Output of a DFT surrogate for known or invented materials

With ML-r²SCAN, from the Fermi surface, we obtain for Zr2N (P-3m1) an average plasma frequency of 3.66 eV.
Calculations on Pt3CuTi4 (Pmmm, #47) with ML-r2SCAN yield a Drude plasma energy ħΩ_p of 4.50 eV.
With ML-r2SCAN, we obtain for Y3Hg2Ge4 (C2/m, #12) a Drude plasma energy ħΩ_p of 3.22 eV.
With ML-r²SCAN+rVV10, we obtain for Ba2Sb (I4/mmm, #139) a Drude plasma energy ħΩ_p of 1.73 eV.
With ML-r2SCAN, we obtain for CeTi3B2N (Amm2) a Drude plasma energy ħΩ_p of 2.43 eV.
Calculations on ScMgHfZr3 (Cmcm, #63) with ML-r2SCAN yield a Drude plasma energy ħΩ_p of 2.70 eV.
Calculations on TbGaAl (P-6m2, #187) with ML-r2SCAN yield a Drude plasma energy ħΩ_p of 4.76 eV.
With ML-r2SCAN, we obtain for MgRh4Ir (C2/m, #12) a Drude plasma energy ħΩ_p of 4.98 eV.
With ML-r2SCAN, we obtain for La2YMg2 (Cmmm, #65) a Drude plasma energy ħΩ_p of 2.95 eV.
Calculations on LaFe2Pd3 (P6/mmm, #191) with ML-r2SCAN yield a Drude plasma energy ħΩ_p of 3.70 eV.
With ML-r2SCAN, we obtain for Ba2Sr4Zn9Rh6 (I4/mmm, #139) a Drude plasma energy ħΩ_p of 2.71 eV.
Calculations on La2PdAgS2O2 (P-4m2, #115) with ML-r2SCAN yield a Drude plasma energy ħΩ_p of 2.10 eV.
With ML-r2SCAN, we obtain for LaZrScGa3 (P31m, #157) a Drude plasma energy ħΩ_p of 2.62 eV.
With ML-r2SCAN, we obtain for Y4AuSe8 (P4/mmm, #123) a Drude plasma energy ħΩ_p of 3.81 eV.
Calculations on Mg3AuAl3Ge2 (P-62m, #189) with ML-r2SCAN yield a Drude plasma energy ħΩ_p of 3.63 eV.
With ML-r2SCAN, we obtain for BaAl4Ni (C2/c, #15) a Drude plasma energy ħΩ_p of 3.44 eV.
Calculations on Zr6TiBi2 (P-62m) with ML-r2SCAN yield a Drude plasma energy ħΩ_p of 1.52 eV.
Calculations on LaMnFeCo5SiB2 (I-4m2, #119) with ML-r2SCAN yield a Drude plasma energy ħΩ_p of 2.55 eV.
Calculations on Ba2Ca2Mg2AlGaAu8 (Fm-3m) with ML-r²SCAN, from the Fermi surface yield an average plasma frequency of 4.64 eV.
With ML-r2SCAN, we obtain for La2Y2InAg2Mo (R-3m, #166) a Drude plasma energy ħΩ_p of 2.89 eV.
With ML-r2SCAN, we obtain for NbPd12Au3 (P4/mmm, #123) a Drude plasma energy ħΩ_p of 3.71 eV.
Calculations on VRhIr2 (P4/mmm, #123) with ML-r2SCAN yield a Drude plasma energy ħΩ_p of 5.95 eV.
With ML-r2SCAN, we obtain for Ca8Ru2B (Immm) a Drude plasma energy ħΩ_p of 2.32 eV.
With ML-r2SCAN, we obtain for Mg3Ga3Ni3Ag (P21/m, #11) a Drude plasma energy ħΩ_p of 4.76 eV.
Calculations on HfCu6Zn6 (Amm2, #38) with ML-r2SCAN yield a Drude plasma energy ħΩ_p of 4.40 eV.
With ML-r2SCAN, we obtain for RhPt6Ge (Fmmm, #69) a Drude plasma energy ħΩ_p of 4.16 eV.
With ML-r²SCAN+rVV10, we obtain for Sr3Ag3As2 (Cmcm, #63) a Drude plasma energy ħΩ_p of 2.16 eV.
With ML-r2SCAN, we obtain for AlIn10CoPd2 (C2/m, #12) a Drude plasma energy ħΩ_p of 4.31 eV.
Calculations on Ca2Pd4Sn3As (P-4m2, #115) with ML-r2SCAN yield a Drude plasma energy ħΩ_p of 4.54 eV.
With ML-r2SCAN, we obtain for Ta6Ti4Mn2Pt3C9 (P-42m, #111) a Drude plasma energy ħΩ_p of 2.65 eV.
With ML-r2SCAN, we obtain for Ba8NiIn2 (C2/m, #12) a Drude plasma energy ħΩ_p of 1.37 eV.
Calculations on RuPtSm2 (Fm-3m, #225) with ML-r2SCAN yield a Drude plasma energy ħΩ_p of 3.57 eV.